Estimates, from a fitted model

ML-estimated bulk modulus [GPa]
Na₃MgGa₅H₂₀, 13
GdPd3B0.4048Si0.0352, 150
P₆HCS₁₆, 12
La₀.₇₄Y₀.₂₆TaO₂N, 170
CdFeAs, 80
Co(PO₂)₂, 56
Im3̄m Mo₃Sb₆.₄Te₀.₆, 110
NbMo₂, 250
NdSi1.5Zn0.5, 90
SeNbGe, 90
NaFeSi2Ge6, 75
Ni₄GeAs₃, 140
Ga₄Er₂O₉, 180
Ga13O2, 64
Sr₃Dy₄O₉, 120
In₀.₆₆Ga₁.₃₄O₃, 180
ZrCu₂, 120
Sr₂.₅₂Zn₀.₄₈CrN₃H₀.₂₂, 77
KLi₂P, 24
EuCo₃S₄, 73
Ni₄Sb₁₁.₃Sn₀.₇, 90
Li₂Ca₃Rh, 25
LaO₂, 150
AlBa₂FeO₆, 120